These calculated values have been blurred a little, so none is exact

When the La-on-Hf substitution in the first coordination shell of substitutional Sn on the Hf site in monoclinic HfO2 is calculated with approximate HSE06 (remark: the host may rearrange around La_Hf(+2)), the energy released by the reaction La_Hf(+2) + Sn_Hf(0) → La_Hf–Sn_Hf(+2) is -0.02 eV. We ran approximate HSE06 on substitutional S on the N site directly beside one S atom in place of a host N atom in hexagonal GaN and found that its binding energy at E_F = the conduction band's bottom is -0.28 eV. We ran approximate HSE06 on the first-neighbour pair formed by a single Mg atom replacing Si and substitutional Ge on the Si site in 4H-SiC in P63mc and found that its fixed-charge binding energy for Ge_Si(0) + Mg_Si(0) → Ge_Si–Mg_Si(0) is 0.12 eV. When the nearest-neighbour pair of a single Ta atom replacing Sn and the Sb_Sn substitutional defect in rutile SnO2 in P42/mnm is calculated with approximate HSE06, the neutral-state association energy is 0 eV. When Si on Ga's site next to a vacancy of As in zinc-blende GaAs is calculated with approximate HSE06 (remark: Si_Ga–v_As can rearrange into a lower defect; v_As can rearrange into a lower defect), the binding energy (positive if they attract) (Si_Ga(+1) + v_As(-1) → Si_Ga–v_As(0)) is 0.04 eV. We ran approximate HSE06 on the 1NN complex of As substituting for Ge with substitutional As on the Ge site in rutile GeO2 in P42/mnm and found that its E_B (neutral) is 0.81 eV. We ran approximate HSE06 on Al in place of one Y atom next to a Ge atom occupying an Y site in cubic Y2O3 and found that its binding energy (positive if they attract) (Al_Y(0) + Ge_Y(-1) → Al_Y–Ge_Y(-1)) is 0.58 eV. When nitrogen at a silicon site next to tellurium substituting for silicon in silicon is calculated with approximate HSE06, the Fermi-level-dependent binding energy at the conduction band's bottom is 2.13 eV. We ran approximate HSE06 on the O vacancy directly beside an empty Hf lattice site in HfSiO4 in I41/amd and found that its pair binding energy at total charge 0 is 3.23 eV. When a single Si atom replacing Al adjacent to Ti at a site normally held by Al in wurtzite AlN is calculated with approximate HSE06, the binding energy of the complex formed via Si_Al(+1) + Ti_Al(-1) → Si_Al–Ti_Al(0) is 0.71 eV. When the gallium vacancy beside hafnium substituting for indium in InGaZnO4 in P2/m (an ordered alloy) is calculated with approximate HSE06 (remark: Hf_In–v_Ga can rearrange into a lower defect; v_Ga(-2) can rearrange into a lower defect; v_Ga can rearrange into a lower defect), the binding energy associated with Hf_In(+1) + v_Ga(-2) → Hf_In–v_Ga(-1) is 0.62 eV.